Surrogate-model predictions

Cmc21 BaZnF4(010) on P4mm PbTiO3(210)
functional: ML-r2SCAN+rVV10
interfacial work of separation: 0.88 J/m2

MoP(101̄1)/MgO(100)
functional: ML-r2SCAN+rVV10
remark: this method failed a lab check: work of separation
interfacial work of separation: 0.97 J/m2

FeCo(110)/MnF₂(100)
functional: ML-r2SCAN+rVV10
remark: this method failed a lab check: work of separation
interfacial work of separation: 0.96 J/m2

hexagonal C(0001)/SrGd₂O₄(001)
functional: ML-r2SCAN+rVV10
remark: this method failed a lab check: work of separation
interfacial work of separation: 0.25 J/m2